| Compound | Theory | Remark | per-atom formation energy [eV/atom] |
|---|---|---|---|
| amorphous silicon titanium lanthanum oxide (Ti/(Si+Ti+La) = 0.2, La/(Si+Ti+La) = 0.13) | ML-r²SCAN | a learned potential made the glass | -3.06 |
| a-Se-As-Si (32 at.% As and 16 at.% Si, balance Se) | ML-r2SCAN+D3 | a learned potential made the glass | -0.17 |
| amorphous magnesium yttrium silicon titanium oxide (Y/(Mg+Y+Si+Ti) = 0.3, Si/(Mg+Y+Si+Ti) = 0.28, Ti/(Mg+Y+Si+Ti) = 0.06) | ML-r²SCAN | a learned potential made the glass | -3.24 |
| a-Te-Ni-Si (29 at.% Ni and 4 at.% Si, balance Te) | ML-r2SCAN+D3 | a learned potential made the glass | -0.30 |
| amorphous Si93Mg4Ta3 oxynitride with 21% N | ML-r²SCAN | a learned potential made the glass | -2.44 |
| amorphous Si67La22Y11 oxide | ML-r²SCAN | a learned potential made the glass | -3.20 |
| amorphous silicon magnesium titanium oxide (Si₀.₈₁Mg₀.₁₂Ti₀.₀₇O₁.₈₈) | ML-r²SCAN | a learned potential made the glass | -2.92 |
| amorphous As21Sb17Si11O40Se11 | ML-r2SCAN+D3 | a learned potential made the glass | -1.00 |
| a-Se-As-Te-Si (18 at.% As, 18 at.% Te and 10 at.% Si, balance Se) | ML-r2SCAN+D3 | a learned potential made the glass | -0.10 |
| amorphous Ge28Sb72 | ML-r2SCAN+D3 | a learned potential made the glass | 0.01 |
| amorphous silicon scandium tantalum oxide (Sc/(Si+Sc+Ta) = 0.29, Ta/(Si+Sc+Ta) = 0.17) | ML-r²SCAN | a learned potential made the glass | -3.11 |
| a-As₃Se₂ | ML-r2SCAN+D3 | a learned potential made the glass | 0.04 |
| amorphous Si83Y11Sr6 oxynitride with 7% N | ML-r²SCAN | a learned potential made the glass | -2.87 |
| a-MgSiTaScON (25.5 at.% Mg, 13.9 at.% Si, 2.2 at.% Ta, 1.7 at.% Sc, 47.6 at.% O and 9.1 at.% N) | ML-r²SCAN | a learned potential made the glass | -2.63 |
| amorphous Al61Si39 oxynitride with 11% N | ML-r²SCAN | a learned potential made the glass | -2.79 |
| a-SiYTaON (27.1 at.% Si, 4.6 at.% Y, 3.9 at.% Ta, 50.8 at.% O and 13.5 at.% N) | ML-r²SCAN | a learned potential made the glass | -2.56 |